Properties predicted by machine learning (not calculations).

Crystal	Symmetry	Functional	Bulk over shear modulus
Nb3VSb2Se10	P4/mmm	ML-r2SCAN+rVV10	1.6
Nb₃MoMn₂ intermetallic	P4/mmm	ML-DFT-r2SCAN	2.5
AsSbTe₂Y₄	P2/m	ML-r2SCAN+rVV10	1.6
Sb₈Zn	Fmmm	ML-DFT-r2SCAN	2.0
NbZn7In7Cu4Ag14	Cm	ML-DFT-r2SCAN	3.5
Sr3CuZn3	C2/m	ML-DFT-r2SCAN	2.7
Pd₅Zn₂Mg intermetallic	I4/mmm	ML-DFT-r2SCAN	2.9
Ca₂Pt₂GaZn intermetallic	P6̄m2	ML-DFT-r2SCAN	3.2